A fitted model's guesses for known or invented materials:

Task: estimate the ML-r²SCAN+rVV10 result for melt-quenched amorphous GeO$_2$-Sc$_2$O$_3$ (molar ratio 88.9:11.1) (remark: a learned potential made the glass).
Answer: formation energy -2.06 eV/atom

Task: estimate the ML-r²SCAN result for the Ag(La) alloy at 550 K.
Answer: free energy of segregation to grain boundaries -0.94 eV

Task: estimate the ML-r²SCAN+rVV10 result for melt-quenched amorphous SnO$_2$-Ga$_2$O$_3$-ZnO (molar ratio 57.1:24.2:18.6) (remark: a learned potential made the glass).
Answer: Young's modulus 124 GPa

Task: estimate the ML-r²SCAN+rVV10 result for SnMg$_5$Cl$_{12}$ (space group C2/m, no. 12).
Answer: hole mass 3.15 m_e

Task: estimate the ML-r²SCAN with HSE06 band edges result for Er$_5$Si$_3$ on a Si(111) substrate, with Sc segregated at the interface (remark: this method failed a lab check; 4f levels left out).
Answer: electron barrier 0.25 eV

Q: What does ML-r²SCAN give for Ti4GeC2Bi (space group Pa-3)?
A: The formation energy is -0.64 eV/atom.

Task: estimate the ML-r²SCAN result for Ba$_3$AsN (space group P2$_1$/c, no. 14).
Answer: mean lattice thermal conductivity with one isotope of each element at 300 K by the Boltzmann equation in r2SCAN 0.73 W/(m K)

Task: estimate the ML-r²SCAN+rVV10 with HSE06 band edges result for the CoAl(110)/SiC(10$\bar{1}$0) (4H structure) interface.
Answer: electron barrier 1.65 eV